Output of a DFT surrogate for known or invented materials (not calculations)

When CsP2H2N (space group P63mc) is calculated with ML-DFT-r2SCAN, the mean electron effective mass is 0.5 electron masses.
We ran ML-DFT-r2SCAN on Na15Al2N2 (space group Immm, no. 71) and found that its bulk modulus is 11 GPa.
When Nb4PbC3 (space group P63/mmc, no. 194) is calculated with ML-DFT-r2SCAN, the resistivity at 300 K is 32 μΩ cm.
We ran ML-DFT-r2SCAN on a V_Mg^{0} center in MgB2C4 (space group C2/c, no. 15) (Mg-rich) and found that its formation energy is 2.7 eV.